These calculated values have been blurred a little, so none is exact.

Note that the approximate HSE06 metastable (2+/+) defect level below the bottom of the conduction band for the V_As-H_i complex in ZB gallium arsenide (remark: v_As–H_i can rearrange into a lower defect) is 0.8 eV.
The entry for the Si_Ga-V_Ga complex in β-gallium oxide (remark: the host may rearrange around Si_Ga–v_Ga(+1); Si_Ga–v_Ga can rearrange into a lower defect) records the approximate HSE06 metastable (+/0) defect level below the bottom of the conduction band as about 2.22 eV.
Note that the approximate HSE06 metastable (4+/3+) defect level below the bottom of the conduction band for the N_O defect in hafnium silicate (I4_1/amd, No. 141) is 5.87 eV.
The approximate HSE06 data give the metastable (+/0) defect level below the bottom of the conduction band for the C_Al-C_O complex in α-alumina (remark: a level of C_Al–C_O may be missing) as about 5.1 eV.
The approximate HSE06 metastable (-/2-) defect level below the bottom of the conduction band for Mg on B's site next to interstitial H in h-BN (P63/mmc) is about 0.99 eV.
In the approximate HSE06 description of the F_O-F_O complex in ordered Hf0.5Zr0.5O2 (Pc, No. 7, ordered alloy structure), the metastable (0/-) defect level below the bottom of the conduction band is about 0.6 eV.
For the metastable (0/-) defect level below the bottom of the conduction band of Sn on Hf's site in monoclinic HfO2 (P21/c), approximate HSE06 yields 0.72 eV.
Within the approximate HSE06 approximation, the metastable (+/0) defect level below the bottom of the conduction band for the Ge_Y-H_i complex in bixbyite yttrium oxide takes the value about 2.87 eV.
For reference, the approximate HSE06 metastable (0/-) defect level below the bottom of the conduction band for the O_P-O_P complex in zinc blende gallium phosphide (F-43m, No. 216) (remark: the host may rearrange around O_P–O_P(0)) is about 0.0 eV.
With the approximate HSE06 functional, the metastable (2+/+) defect level below the bottom of the conduction band for the P_Si-Si_N complex in beta-silicon nitride (P6_3/m, No. 176) (remark: P_Si–Si_N(+2) can rearrange into a lower defect; the host may rearrange around P_Si–Si_N(+2); P_Si–Si_N can rearrange into a lower defect) works out to 3.01 eV.
